Estimates, from a fitted model

Columns: ML-estimated volume per atom [Å³]; ML-estimated hardness [GPa]; ML-estimated shear modulus [gigapascals]; ML-estimated thermal conductivity [W/(m K)]
K2Zn3Te3H8O14 | 12.53 2.81 17.4 0.99
Eu2Mg3B5 | 15.32 8.0 60 10.2
NaSi3MoH5N2O4 | 11.79 4.36 23.9 2.57
Mo2Al | 15.17 6.6 112 24.8
Ba2Ta4CdH6O16 | 11.80 4.57 34.9 1.16
Cu5Sn3Cl | 17.35 2.90 29.5 28.7
Na1.98Ag0.02MnPHO3F4 | 11.78 1.90 23.0 1.22
Re3S3Br | 21.3 3.86 20.5 2.07
SrLiAlN2 (C2/m) | 12.56 9.0 73 4.02
Er3TbS6 | 22.4 3.57 36.9 1.54
Na10Ge3Ga6 | 23.9 2.17 16.2 1.27
Ca3Zn2Si3H2S12 | 20.2 3.04 23.4 1.30
KCdAu3C6Ni6 (P312, #149) | 14.04 6.0 43.9 15.4
YbGe3 (I4/mmm, #139) | 19.57 2.83 45.1 18.9
Gd3GaFeTe7 | 28.7 2.30 21.6 0.80
NaLiFeGe4O10 | 11.98 5.8 36.1 2.35
PTe0.4S1.6 | 25.9 1.17 7.5 2.16
TbCuH3TeO7 | 10.82 4.71 35.2 1.82
Cs3Mo2ClO7 | 22.6 1.49 10.0 1.08
Dy3CoScSiO9 | 12.00 10.0 74 2.27
Cu0.96Pb0.04TiF6 | 13.02 3.00 22.1 2.10
CsFeAg2S3 (Pnma, #62) | 25.1 1.27 11.5 0.60
Si4As3 | 21.0 6.0 40.5 8.8
CuH4Ba2(BrO2)2 | 15.83 2.64 15.5 1.59